Estimated by a model fitted to DFT

formula, symmetry, system, theory, remark, result
monoclinic HfO2, P21/c, substitutional As on the O sublattice next to W at a Hf site, surrogate HSE06, -, association energy for As_O(+3) + W_Hf(+2) → As_O–W_Hf(+5) -0.67 eV
ZrO2, P21/c, "Ti_i carrying total charge +3, monoclinic", surrogate r2SCAN, -, migration barrier 2.43 eV
beta-Si3N4, P63/m, vacancy of N next to interstitial K, ML-HSE06, shallow levels aren't counted, -1/-2 thermodynamic level (from VBM) 4.88 eV
4H-SiC, -, Hf(Si) diffusing via V(Si) [-1], estimated r2SCAN, -, diffusion barrier 3.61 eV